Surrogate-model predictions

AlB2-type yttrium disilicide (11-20) deposited on calcium magnesium nitride (0001) by surrogate r²SCAN+rVV10 (remark: this method failed a lab check: work of separation) → work of separation W_sep 0.91 J/m2